# ML estimates for real and hypothetical materials (not calculations)

Formula & Space group & Case & Functional & Remark & Result \\
\hline
Sn$_{3}$SrS$_{4}$ & Pm & - & ML-r2SCAN meta-GGA & - & conduction-band effective mass 0.3 m_0 \\
BiGaO3/PbTiO3 on LaAl0.75Y0.25O3(001) & - & - & an ML model of a dielectric-dependent hybrid with spin–orbit coupling & this method failed a lab check & E$_{c}$(second layer) - E$_{c}$(first layer) -0.7 eV \\
Sn$_{2}$NiCaGe$_{2}$ & R3m & (01$\bar{1}$8) facet & ML-r2SCAN meta-GGA & - & WF 4.0 eV \\
amorphous Ti11Sb12Te77 & - & - & an ML model of a learned potential & - & mass density 5.7 g/cm^3 \\
CaSr2VO6 & P-1 & - & ML-r2SCAN+U and HSE06 & - & ε$_{∞}$ 3.8 \\
WB(112) covered by Pt(001) & - & - & ML-r2SCAN+rVV10 & this method failed a lab check & reversible work per unit area to separate the interface into two free surfaces 4.7 J/m² \\
Hg$_{2}$SeBrCl$_{2}$ & P2$_{1}$/c & nitrogen substituting for selenium (N$_{Se}$) & an ML model of the study of a defect (r2SCAN+rVV10, against HSE06's band edges) & further charges may be stable & E$_{form}$ (mid-gap Fermi level, growth conditions favoring the defect) 3.7 eV \\
non-crystalline ZrO$_{2}$-HfO$_{2}$-SrO (molar ratio 54:31:15) & - & - & ML-r2SCAN with HSE06's shift & a learned potential made the glass; this method failed a lab check & estimated band gap energy by the Tauc method 5.3 eV \\